crystal & space group & case & functional & remark & result \\
\hline
Tl(0001) on top of TiC(001) & - & - & ML-r²SCAN+rVV10 & this method failed a lab check & work of separation W_sep 1.09 J m-2 \\
KMoO2F3 (121) surface & #74 & - & ML-DFT-r2SCAN & - & surface formation energy 0.18 J m-2 \\
Cu3GeH6 & #146 & - & ML-DFT-r2SCAN & - & hole effective mass mp* 0.82 m_e \\
LiFe2Ge & Pmmn & (001) surface & ML-r²SCAN+rVV10 & - & surface formation energy 1.03 J m-2 \\